1. Mg₃Si₂As₄ (C2/c): ML-DFT-r2SCAN optical dielectric constant 10.5